We used a machine-learned model to estimate what the named method would give for every value below; these are not calculations or measurements. Some random noise has been added.

In this work, the relaxed film-substrate work of separation for a film of Au(001) on VB(111) (CrB structure) with 1/2 ML of Cl at the interface (remark: not checked against measurements) at the ML-r2SCAN level is 0.26 J/m2.
For reference, the ML-r2SCAN+rVV10 relaxed work of adhesion for Nb(110) deposited over 13.2 B atoms per square nanometre on tetragonal zirconia-type ZrO2(101) (remark: this method failed a lab check: a work of adhesion's change between two substrates) is 1.7 J/m2.
ML-r2SCAN relaxed separation work for Ag(001)/cubic perovskite-type SrMoO3(110) with 1.1e15 atoms/cm² of F between film and substrate (remark: not checked against measurements): about 0.71 J/m².
For a system consisting of the Cr(110)-on-bixbyite-type Y2O3(110) interface carrying an amount of N equivalent to 0.50 ML (remark: not checked against measurements), the ML-r2SCAN relaxed interfacial work of separation is 1.1 J/m2.
Checked the ML-r2SCAN work of separation for Rh(111) on δ-MoN-type MoN(10-11) with C at a dose of 6.2e14 cm^-2 between them (remark: not checked against measurements) and got 2.7 J/m².
The short answer is that the ML-r2SCAN+rVV10 relaxed separation work (lower of the values for leaving the impurity on the film or on the substrate) for Ca(111) deposited over 1.2e15 B atoms per square centimetre on bixbyite-type Sc2O3(110) (remark: this method failed a lab check: a work of adhesion's change between two substrates) is 1.10 J/m2.
For an interface holding S at a dose of 9.3e14 cm^-2 between Al3Sc(111) and MgF2(110) (rutile structure) (remark: this method failed a lab check: a work of adhesion's change between two substrates), the ML-r2SCAN+rVV10 relaxed adhesion energy (work per area to split the interface, minimized over which surface keeps the impurity) is 0.6 J/m2.
As for the Cu(111)/K2NiF4-type Sr2TiO4(001) interface with 0.30 ML of Cr (remark: not checked against measurements), the relaxed interfacial work of separation with ML-r2SCAN comes out at 1.2 J/m².
Evaluating the relaxed separation energy per unit area for the interface between Co(0001) and Al-ended 211 MAX-type V2AlC(0001) containing H at a dose of 1.2e15 cm^-2 (remark: not checked against measurements) with ML-r2SCAN gives 2.8 J/m2.
The relaxed separation work obtained with ML-r2SCAN+rVV10 for the interface between Pt(111) and Ga2O3(100) (β-gallia structure) containing Si at 7.6 atoms per nm² (remark: this method failed a lab check: a work of adhesion's change between two substrates) is 0.68 J/m².
Evaluating the work of separation for Pd(111)/SrSnO3(001) (orthorhombic perovskite structure) with C at 1/3 monolayer coverage between film and substrate (remark: not checked against measurements) with ML-r2SCAN gives 1.9 J/m².
For the relaxed work of adhesion of the Sb(0001)/MnP-type NiGe(011) boundary decorated with 11.9 Mg atoms per square nanometre (remark: not checked against measurements), ML-r2SCAN yields 1.2 J/m².
Within the ML-r2SCAN approximation, the relaxed work of separation for an interface holding 1.1e15 atoms/cm² of C between Au(001) and Si-ended FeSi-type CoSi(111) (remark: not checked against measurements) takes the value 0.6 J/m2.
Question: For the Pd(111)/MoO2(100) (tugarinovite structure) interface after the addition of 0.69 ML of N (remark: not checked against measurements), what is the film-substrate work of separation (including relaxation, with the impurity remaining on the surface where it is more stable) in ML-r2SCAN? Answer: 0.09 J/m2.
For the work of separation for Cu(111)/LaGaO3(100) (orthorhombic perovskite structure) with 9.4 B atoms per square nanometre between film and substrate (remark: not checked against measurements), the ML-r2SCAN value is 1.66 J/m².
We report the ML-r2SCAN+rVV10 relaxed separation energy per unit area for the Ag(111)/W-ended tungsten carbide-type WC(0001) boundary decorated with Cl at 0.43 monolayer coverage (remark: this method has passed no lab check, and failed one on pairs that react) as 0.23 J/m2.
Note that the ML-r2SCAN+rVV10 relaxed work of separation for In(101) deposited over H at an areal density of 5.0 nm^-2 on β-YF3-type YF3(111) (remark: this method failed a lab check: a work of adhesion's change between two substrates) is 0.2 J/m².
